YPSe<sub>3</sub>S in P-1, gold substituting for yttrium / ML-HSE06 (remark: further charges may be stable) / E(+1/0) - E<sub>VBM</sub>: 0.34 eV